Machine-learning estimates, not calculations

| crystal | system | functional | binding energy (positive if they attract) (Fermi level at the host's own trapped hole's level) [eV] |
|---|---|---|---|
| monoclinic HfO2 | interstitial F atom as a nearest neighbour of the N interstitial | ML-predicted HSE06 | 0.46 |